| Formula | Method | Remark | Electron barrier from the first layer into the second [eV] |
|---|---|---|---|
| junction between PbTi0.25Ge0.75O3 and CaZrO3, pseudomorphic on CaTiO3(001) | an ML model of a dielectric-dependent hybrid+SOC | this method failed a lab check | 2.22 |
| junction between MgSTe (Te content 56.25%) and In0.25Al0.75As0.3125P0.6875, pseudomorphic on GaSb(001) | ML-HSE06+SOC | this method failed a lab check | -0.81 |